Approximate values from a learned model for possibly hypothetical materials:

At the ML-hybrid DFT (HSE06) level, the (10-1) surface of In2Te3 (C2/c) (from the bulk band edges) shows an ionization energy of 5.60 eV. According to ML-hybrid DFT (HSE06), triclinic C₁₀H₁₃O₁₁Gd (111) (P-1) (from the bulk band edges) has an ionization energy of 7.11 eV. At the ML-hybrid DFT (HSE06) level, orthorhombic Ba₃Al₄O₉ (010) (Pbcn) (from the bulk band edges) shows an ionization energy of 5.23 eV. According to ML-r2SCAN+U, orthorhombic KBAsO₄·H₂O (100) (Pmn2₁) (from the bulk band edges) has an ionization energy of 6.95 eV.